# Machine-learning estimates for possibly hypothetical materials (not simulated directly)

Calculations on a Hᵢ center in MoLiRbO₄ (space group Cc) (in the growth that favours it most) with ML-r2SCAN with HSE06 band edges (remark: further charges may be stable) yield a midgap formation energy of 1.0 eV.
With ML-r2SCAN+rVV10 with HSE06 band edges, we obtain for a Gaᵢ center in Ga₂ZnAl₂MgGe₂P₈ (space group I-4) (in the growth that favours it most) (remark: further charges may be stable) a midgap formation energy of 3.1 eV.
With ML-r2SCAN with HSE06 band edges, we obtain for a Mg_Al center in Hf₂Al₂Ca₂O₉ (space group Pbcn) (in the growth that favours it most) (remark: further charges may be stable) a midgap formation energy of 0.2 eV.
With ML-r2SCAN with HSE06 band edges, we obtain for F on O's site in TiSnO4 (space group I41md) (in the growth that favours it most) (remark: further charges may be stable) a midgap formation energy of -1.0 eV.
Calculations on Mn on Nb's site in ScNbO4 (space group P2/c) with an ML model of the study of a defect (r2SCAN, against HSE06's band edges, with one trapped carrier's self-interaction removed) (remark: further charges may be stable) yield a formation energy of the defect with the Fermi level at mid-gap, under growth conditions that favour it of 0.3 eV.
With ML-r2SCAN with HSE06 band edges, we obtain for La on Ba's site in BaZrO3 (space group R-3c) (in the growth that favours it most) (remark: further charges may be stable) a midgap formation energy of -1.6 eV.
Calculations on a Mg_Sc center in Ga₇ScN₈ (space group Cm) (in the growth that favours it most) with ML-r2SCAN with HSE06 band edges (remark: further charges may be stable) yield a midgap formation energy of 0.0 eV.
With ML-r2SCAN with HSE06 band edges, we obtain for a Tc-for-Hf substitution in HfO(CO3) (space group Pbca) (optimal growth conditions for forming the defect) (remark: further charges may be stable) a midgap formation energy of 1.5 eV.
Calculations on an As_Se center in InBiBa₂Se₅ (space group Cmc2₁) (in the growth that favours it most) with ML-r2SCAN+rVV10 with HSE06 band edges (remark: further charges may be stable) yield a midgap formation energy of 0.9 eV.
With an ML model of the study of a defect (r2SCAN+rVV10, against HSE06's band edges), we obtain for a Mn_W center in WS₂ (space group P6₃/mmc) (remark: further charges may be stable) a formation energy of the defect with the Fermi level at mid-gap, under growth conditions that favour it of 1.8 eV.
Calculations on a Hᵢ center in TaRhBa₂O₆ (space group Fm-3m) with an ML model of the study of a defect (r2SCAN, against HSE06's band edges) (remark: further charges may be stable) yield a formation energy of the defect with the Fermi level at mid-gap, under growth conditions that favour it of 1.6 eV.
With ML-r2SCAN+rVV10 with HSE06 band edges, we obtain for a Hᵢ center in CdHgTe₂ (space group P-4m2) (in the growth that favours it most) (remark: further charges may be stable) a midgap formation energy of 1.4 eV.
Calculations on interstitial H in As2Te2Se (space group R-3m) with an ML model of the study of a defect (r2SCAN+rVV10, against HSE06's band edges) (remark: further charges may be stable) yield a formation energy of the defect with the Fermi level at mid-gap, under growth conditions that favour it of 1.5 eV.
Calculations on an Ag_Al center in AlGa₃As₄ (space group P-43m) (in the growth that favours it most) with ML-r2SCAN with HSE06 band edges (remark: further charges may be stable) yield a midgap formation energy of 1.3 eV.
Calculations on a Cl_O center in TiBa₂O₄ (space group I4/mmm) with an ML model of the study of a defect (r2SCAN, against HSE06's band edges) (remark: further charges may be stable) yield a formation energy of the defect with the Fermi level at mid-gap, under growth conditions that favour it of -0.5 eV.
With ML-r2SCAN+rVV10 with HSE06 band edges, we obtain for Al on Zn's site in ZnSnSb2 (space group I-42d) (in the growth that favours it most) (remark: further charges may be stable) a midgap formation energy of 0.4 eV.
Calculations on a Hᵢ center in MgCu₂SiTe₄ (space group Pmn2₁) with an ML model of the study of a defect (r2SCAN+rVV10, against HSE06's band edges) (remark: further charges may be stable) yield a formation energy of the defect with the Fermi level at mid-gap, under growth conditions that favour it of 1.3 eV.
Calculations on a Na_Zn center in Zn₂SiO₄-IV with an ML model of the study of a defect (r2SCAN, against HSE06's band edges) (remark: further charges may be stable) yield a formation energy of the defect with the Fermi level at mid-gap, under growth conditions that favour it of 1.1 eV.
With ML-r2SCAN+rVV10 with HSE06 band edges, we obtain for an O_F center in Pt₈BeBa₃F₂₄ (space group P-1) (in the growth that favours it most) (remark: further charges may be stable) a midgap formation energy of 0.9 eV.
With ML-r2SCAN+rVV10 with HSE06 band edges, we obtain for As on Te's site in InSiTe (space group R-3m) (in the growth that favours it most) (remark: further charges may be stable) a midgap formation energy of 0.4 eV.
Calculations on a Hᵢ center in Cs₃GeSe₃ (space group C2/c) with an ML model of the study of a defect (r2SCAN, against HSE06's band edges, with one trapped carrier's self-interaction removed) (remark: further charges may be stable) yield a formation energy of the defect with the Fermi level at mid-gap, under growth conditions that favour it of 1.4 eV.
With an ML model of the study of a defect (r2SCAN, against HSE06's band edges), we obtain for a Hgᵢ center in InLiNa₂Sb₂ (space group Ibam) (remark: further charges may be stable) a formation energy of the defect with the Fermi level at mid-gap, under growth conditions that favour it of 1.4 eV.
Calculations on a Gaᵢ center in CaSiO₃ (space group C2/c) with an ML model of the study of a defect (r2SCAN, against HSE06's band edges) (remark: further charges may be stable) yield a formation energy of the defect with the Fermi level at mid-gap, under growth conditions that favour it of 2.2 eV.
With ML-r2SCAN with HSE06 band edges, we obtain for a Vac_O center in SnBa₂O₄ (space group Cmce) (in the growth that favours it most) (remark: further charges may be stable) a midgap formation energy of 0.4 eV.